ML-DFT (r2SCAN) gives ZrNi2Pt6 (C2/m, #12) a cohesive energy with spin-orbit coupling of 5.55 eV/atom.
ML-DFT (r2SCAN) predicts that HfScNbCo3Rh (P63/m, #176) has a cohesive energy with spin-orbit coupling of 5.42 eV/atom.
ML-r2SCAN+rVV10 gives La2H2BrCl3 (P3m1, #156) a cohesive energy with spin-orbit coupling of 4.41 eV/atom.
ML-r2SCAN+rVV10 gives LiCsZrBr6 (P-31c, #163) a cohesive energy with spin-orbit coupling of 3.50 eV/atom.